Machine-learning estimates, not calculations

[ML-predicted r2SCAN+rVV10] rock salt-type TaN(110) with a Ni(001) overlayer (remark: this method has passed no lab check, and failed one on pairs that react): work of separation = 4.03 J m⁻²
[ML-predicted r2SCAN+rVV10] hexagonal Ti(0001)/trigonal SrZn₂P₂(0001) interface (remark: this method failed a lab check: work of separation): work of separation = 2.62 J m⁻²
[ML-predicted r2SCAN+rVV10] Fm-3m TiC(100) on Im-3m Cr(110): work of separation = 3.53 J m⁻²
[ML-predicted r2SCAN+rVV10] face-centered cubic Pd(110)/rhombohedral RbHoS₂(0001) interface (remark: this method failed a lab check: work of separation): work of separation = 0.52 J m⁻²
[ML-predicted r2SCAN+rVV10] orthorhombic NbB(111)/rhombohedral CuRhO₂(10-14) interface (remark: this method failed a lab check: work of separation): work of separation = 3.58 J m⁻²
[ML-predicted r2SCAN+rVV10] KCl(110) with an Al(111) overlayer (remark: this method failed a lab check: a work of adhesion's change between two substrates): work of separation = 0.37 J m⁻²
[ML-predicted r2SCAN+rVV10] Fm-3m TiN(100) on Im-3m Fe(110): work of separation = 2.66 J m⁻²
[ML-predicted r2SCAN+rVV10] P21/m Ta2Se3(10-1) on I4/mmm VNi3(001): work of separation = 1.95 J m⁻²
[ML-predicted r2SCAN+rVV10] cubic CdSe(110)/monoclinic SrBi₂O₄(100) interface: work of separation = 0.42 J m⁻²
[ML-predicted r2SCAN+rVV10] orthorhombic ScSi(010)/monoclinic Bi₂Se₃O₁₀(110) interface (remark: this method failed a lab check: work of separation): work of separation = 2.45 J m⁻²
[ML-predicted r2SCAN+rVV10] body-centered cubic Mo(111)/rhombohedral RbErS₂(0001) interface (remark: this method failed a lab check: work of separation): work of separation = 0.38 J m⁻²
[ML-predicted r2SCAN+rVV10] P63/mmc Zr(10-10) on P3221 SiO2(01-11) (remark: this method failed a lab check: work of separation): work of separation = 2.59 J m⁻²
[ML-predicted r2SCAN+rVV10] fluorite-type PtIn₂(110)/cubic Ir(110) interface: work of separation = 3.66 J m⁻²
[ML-predicted r2SCAN+rVV10] cubic RhSi(111)/CaF2-type NiSi₂(111) interface: work of separation = 3.62 J m⁻²
[ML-predicted r2SCAN+rVV10] Im-3m Nb(110) on Pnma LaCrO3(110) (remark: this method failed a lab check: work of separation): work of separation = 2.67 J m⁻²
[ML-predicted r2SCAN+rVV10] face-centered cubic Ag(111)/D03-ordered Fe₃Al(100) interface: work of separation = 2.53 J m⁻²
[ML-predicted r2SCAN+rVV10] tetragonal KN₃(112)/cubic Ar(100) interface: work of separation = 0.13 J m⁻²
[ML-predicted r2SCAN+rVV10] hexagonal Nb₂GaC(0001)/tetragonal Mo₃B₂(100) interface: work of separation = 5.36 J m⁻²
[ML-predicted r2SCAN+rVV10] tetragonal Mn₂Au(001)/orthorhombic Ag₂BaSnS₄(001) interface (remark: this method failed a lab check: work of separation): work of separation = 1.87 J m⁻²
[ML-predicted r2SCAN+rVV10] orthorhombic Ni₂Si(001)/rhombohedral MgTiO₃(10-14) interface (remark: this method failed a lab check: work of separation): work of separation = 1.44 J m⁻²
[ML-predicted r2SCAN+rVV10] body-centered cubic Nb(100)/trigonal Ta₂C(01-11) interface: work of separation = 4.09 J m⁻²
[ML-predicted r2SCAN+rVV10] cubic ScAl₃(110)/hexagonal Ru(0001) interface: work of separation = 3.85 J m⁻²
[ML-predicted r2SCAN+rVV10] monoclinic InNbO₄(010)/orthorhombic Sn₂S₃(001) interface: work of separation = 0.4 J m⁻²
[ML-predicted r2SCAN+rVV10] polar orthorhombic hafnia-type ZrO₂(100) with a Sb(0001) overlayer (remark: this method failed a lab check: a work of adhesion's change between two substrates): work of separation = 0.36 J m⁻²
[ML-predicted r2SCAN+rVV10] cubic CoSi(111)/trigonal Ta₂C(01-11) interface: work of separation = 4.25 J m⁻²
[ML-predicted r2SCAN+rVV10] hexagonal Pt₂Si₃(0001)/monoclinic Lu₂SiO₅(10-1) interface (remark: this method failed a lab check: work of separation): work of separation = 1.02 J m⁻²
[ML-predicted r2SCAN+rVV10] B-terminated ReB₂(0001) with a Ga(010) overlayer (remark: this method has passed no lab check, and failed one on pairs that react): work of separation = 1.67 J m⁻²
[ML-predicted r2SCAN+rVV10] D8m W₅Si₃(100)/trigonal Ti₆O(10-10) interface: work of separation = 5.17 J m⁻²
[ML-predicted r2SCAN+rVV10] hexagonal Pd₂Ge(10-10)/tetragonal Ti₅Si₄(001) interface: work of separation = 3.9 J m⁻²
[ML-predicted r2SCAN+rVV10] L12 Ni₃Si(100)/NaCl-type TmN(100) interface (remark: this method failed a lab check: work of separation): work of separation = 3.22 J m⁻²
[ML-predicted r2SCAN+rVV10] I4/mcm Fe2B(211) on P63/mmc AuSn(0001): work of separation = 2.7 J m⁻²
[ML-predicted r2SCAN+rVV10] perovskite Ti₃AlN(100)/CaF2-type NiSi₂(110) interface: work of separation = 2.79 J m⁻²